Approximate values: calculated results with some random noise added.

We report the approximate DFT-HSE06 binding energy (positive if they attract) (Sc_Al(0) + v_Al(0) → Sc_Al–v_Al(0)) for the vacancy–scandium complex (V_Al–Sc_Al) in AlN (aluminum nitride) (remark: Sc_Al–v_Al can rearrange into a lower defect; v_Al can rearrange into a lower defect) as 0.41 eV.
The approximate DFT-HSE06 number for the binding energy (positive if they attract) (B_Si(0) + Hf_Si(0) → B_Si–Hf_Si(0)) of the hafnium–boron complex (Hf_Si–B_Si) in alpha-quartz SiO2 (P3221) is 0.31 eV.
In approximate DFT-HSE06, the binding energy (positive if they attract) (Fermi level at the valence band's top) associated with the sulfur–carbon complex (S_O–C_O) in low quartz (SiO2) (remark: C_O–S_O(+3) may not be converged; S_O(+2) may not be converged; the host may rearrange around S_O(+2)) is 0.10 eV.
Applied to In on Ga's site next to interstitial H in wurtzite GaN (P63mc), approximate DFT-HSE06 gives the binding energy (positive if they attract) (Fermi level at the conduction band's bottom) as -0.1 eV.
For the vacancy–carbon complex (V_Si–C_Si) in quartz (SiO2) (P3221) (remark: C_Si–v_Si(0) may not be converged; C_Si–v_Si can rearrange into a lower defect), the binding energy (positive if they attract) (Fermi level at the valence band's top) expected from approximate DFT-HSE06 is about 0.0 eV.
Result for the silicon–fluorine complex (Si_La–F_O) in A-type La2O3, approximate DFT-r2SCAN level, binding energy (positive if they attract) (F_O(+1) + Si_La(+1) → F_O–Si_La(+2)): about 0.24 eV.
For the nitrogen–aluminum complex (N_O–Al_Sc) in cubic Sc2O3 (Ia-3), the binding energy (positive if they attract) (Al_Sc(0) + N_O(0) → Al_Sc–N_O(0)) expected from approximate PBE0 is -0.1 eV.
For the fluorine–magnesium complex (F_i–Mg_Si) in low quartz (SiO2) (remark: Mg_Si–F_i(-1) can rearrange into a lower defect; Mg_Si–F_i can rearrange into a lower defect; the host may rearrange around Mg_Si(0); F_i can rearrange into a lower defect), we find the approximate PBE0 binding energy (positive if they attract) (Mg_Si(0) + F_i(-1) → Mg_Si–F_i(-1)) to be about 1.3 eV.
The table lists the approximate DFT-HSE06 binding energy (positive if they attract) (Fermi level at the conduction band's bottom) for Al on Si's site next to interstitial Cu in diamond cubic Si (Fd-3m) as 0.8 eV.
Note that the approximate DFT-HSE06 binding energy (positive if they attract) (Fermi level at mid-gap) for the nickel–aluminum complex (Ni_i–Al_Si) in Si is 0.0 eV.
The short answer is that the approximate DFT-HSE06 binding energy (positive if they attract) (Si_Ga(+1) + v_Ga(-3) → Si_Ga–v_Ga(-2)) for Si on Ga's site next to a vacancy of Ga in CuAu-I ordered InGaAs2 (P-4m2, an ordered alloy) (remark: Si_Ga–v_Ga(-2) can rearrange into a lower defect; Si_Ga–v_Ga can rearrange into a lower defect; v_Ga can rearrange into a lower defect) is about 0.34 eV.
What does approximate DFT-HSE06 give for the binding energy (positive if they attract) (Fermi level at the conduction band's bottom) of the tungsten–magnesium complex (W_In–Mg_Zn) in InGaZnO4 (indium gallium zinc oxide) (P2/m, an ordered alloy)? about -0.19 eV.
The predicted binding energy (positive if they attract) (Be_Ga(-1) + S_O(+2) → Be_Ga–S_O(+1)) for Be on Ga's site next to S on O's site in beta-Ga2O3 (C2/m), using approximate PBE0, is about 1.42 eV.
